- monoclinic NH₄NaMnP₂O₇·3H₂O [#9], temperature: 300 K: ML-r2SCAN+U isochoric heat capacity 2.2 MJ/(m³ K)
- hexagonal LiSr₂Hg₂P₃ [#194]: ML-r2SCAN meta-GGA distance to the next valence band 0.00 eV
- tetragonal SrY₂Si₃ [#123]: ML-r2SCAN meta-GGA elastic constant (C13) 37 GPa
- CuAu2Zn [P4/mmm]: ML-r2SCAN meta-GGA plasmonic quality −ε1/ε2 at 633 nm 2.8